Estimates for ideal, clean interfaces

ML-predicted r2SCAN+rVV10 gives Pm-3m HoHg(110) on P4/mmm TiAl(101) a work of separation (WoS) of 2.51 J/m².
ML-predicted r2SCAN+rVV10 gives MoN(11-20) (P6_3mc)/AlP(110) (F-43m) (remark: this method failed a lab check: work of separation) a work of separation (WoS) of 1.99 J/m².
ML-predicted r2SCAN+rVV10 gives Cu(001) in contact with zircon-structured YVO4(110) (remark: this method failed a lab check: a work of adhesion's change between two substrates) an interfacial cleavage energy of 0.85 J/m².
ML-predicted r2SCAN+rVV10 predicts that P-31m Ta2N(10-10) on R-3m BaTiF6(01-12) (remark: this method failed a lab check: work of separation) has a work of separation (WoS) of 1.23 J/m².
ML-predicted r2SCAN+rVV10 gives Ca(001) in contact with ilmenite-structured MgTiO3(10−14) (remark: this method failed a lab check: a work of adhesion's change between two substrates) an interfacial cleavage energy of 1.36 J/m².
ML-predicted r2SCAN+rVV10 gives Dy(0001) (P6_3/mmc)/LaZn5(10-10) (P6/mmm) a work of separation (WoS) of 2.57 J/m².
ML-predicted r2SCAN+rVV10 predicts that Co2B(101) (I4/mcm)/TmAu(100) (Pm-3m) has a work of separation (WoS) of 3.76 J/m².
ML-predicted r2SCAN+rVV10 predicts that Hf3AlN(001) (Cmcm)/Co3O4(110) (Fd-3m) (remark: this method failed a lab check: work of separation) has a work of separation (WoS) of 5.73 J/m².